Machine-learning estimates, not calculations

Within ML-estimated r²SCAN+rVV10, the Fe(110)/Ta2GaC(0001) interface is found to have a work of separation of 5.31 J/m^2.
Within ML-estimated r²SCAN+rVV10, Cmcm HfTe5(010) on Fm-3m Ac(111) is found to have a work of separation of 1.73 J/m^2.
Within ML-estimated r²SCAN+rVV10, Cmce Bi2TeO6(010) on P63mc GaN(11-20) is found to have a work of separation of 2.75 J/m^2.
Within ML-estimated r²SCAN+rVV10, the tetragonal MoO2(101)/LaZn5(0001) interface is found to have a work of separation of 2.3 J/m^2.
the NbRh3(110)/ZnSe(110) interface was studied in ML-estimated r²SCAN+rVV10 (remark: this method failed a lab check: work of separation), where its work of separation equals 2.67 J/m^2.
the tetragonal YSi2(001)/Ba2PdF6(100) interface was studied in ML-estimated r²SCAN+rVV10 (remark: this method failed a lab check: work of separation), where its work of separation equals 0.99 J/m^2.
Within ML-estimated r²SCAN+rVV10, the BaSrTi2O6(100) [perovskite (110)]/Si(110) interface is found to have a work of separation of 1.88 J/m^2.